Machine-learning estimates, not calculations

Pnma Ba3GeO(010) with a Pm-3m YAg(110) overlayer by ML-r2SCAN+rVV10 (remark: this method failed a lab check: work of separation) => separation work 1 J/m2
I4/mmm WSi2(101) with a Cmcm Nb2B3(010) overlayer by ML-r2SCAN+rVV10 => separation work 4.4 J/m2
P-3m1 BaMg2P2(10-11) with a Pm-3m VTc(110) overlayer by ML-r2SCAN+rVV10 (remark: this method failed a lab check: work of separation) => separation work 1.7 J/m2
P63/mmc Be(10-11) with a Fm-3m Ir2P(110) overlayer by ML-r2SCAN+rVV10 => separation work 4.1 J/m2
P6/mmm SrPd5(10-10) with a Pm-3m TmAu(100) overlayer by ML-r2SCAN+rVV10 => separation work 4.2 J/m2
P4/mmm CoPt(101) on P21/m TaS3(10-2) by ML-r2SCAN+rVV10 => separation work 1.2 J/m2
Cmcm TaB(111) on Cmcm SrSn(010) by ML-r2SCAN+rVV10 => separation work 1.4 J/m2
I4/mcm CuAl2(101) with a P63/mmc Ho(10-10) overlayer by ML-r2SCAN+rVV10 => separation work 2.9 J/m2
Pnma BeAl2O4(100) with a P4/mmm FePt(001) overlayer by ML-r2SCAN+rVV10 (remark: this method failed a lab check: work of separation) => separation work 2.2 J/m2
P-3m1 CaI2(0001) with a P63/mmc Zr3Al3C5(0001) overlayer by ML-r2SCAN+rVV10 (remark: this method failed a lab check: work of separation) => separation work 0.3 J/m2
film of W(110) on TiSi(001) by ML-r2SCAN+rVV10 (remark: this method has passed no lab check, and failed one on pairs that react) => ideal work of separation (W_sep) 4 J/m2
Fm-3m SrO(100) on P63mc CdS(10-10) by ML-r2SCAN+rVV10 => separation work 0.7 J/m2
C2/m Lu2Si2O7(110) with a Pnma PtGe(001) overlayer by ML-r2SCAN+rVV10 (remark: this method failed a lab check: work of separation) => separation work 0.8 J/m2
I4/mmm In(101) with a P6222 TaGe2(10-10) overlayer by ML-r2SCAN+rVV10 => separation work 1.9 J/m2
P63/mmc Mg(0001) with a C2/m Ni3Sn4(001) overlayer by ML-r2SCAN+rVV10 => separation work 1.6 J/m2
R-3m Ba3Nb2O8(01-12) with a P43212 Cu2S(101) overlayer by ML-r2SCAN+rVV10 => separation work 0.5 J/m2